Estimates, from a fitted model

# ML-estimated band gap energy [eV]; ML-estimated heat of formation [eV/atom]
Ag3As0.95P0.05Se3: 1.88 -0.13
Ba2Mn0.8Ca0.2O6H6: 3.52 -1.82
Bi0.4Dy0.6VO4 (I41/amd): 2.76 -2.68
Ba2P7HS14: 3.27 -0.66
Cd2GaAgSe4: 1.44 -0.60
EuHg0.98Zn0.02GeSe4: 2.02 -0.93
Ba1.6Sr0.4TeO: 2.87 -2.48
Dy(HoS2)3: 2.23 -2.34
CuIn0.35Al0.65S2: 2.49 -0.86
Hf0.8Ti1.2H2O3: 1.03 -2.29
CaMgPdN2: 1.24 -0.72
Na0.85K0.15VO2: 1.43 -2.39
YAgSe2: 1.86 -1.39
Ba2FeAg6WS9: 1.46 -0.83
BaMgBiH: 0.40 -0.70
Li2ScNaCl6: 5.39 -2.24
Mg(BiSe2)2: 0.59 -0.61
CsGdCdO3: 3.80 -2.40
CdO0.9S0.1: 2.06 -1.31
SrGdBr5: 4.64 -2.28
In0.9Ga0.1As0.64Sb0.36: 0.24 -0.23
Li4SiO4: 7.67 -2.69
SnBr1.84Cl0.16: 3.29 -0.89
Ba5Sb6Si2: 0.65 -0.90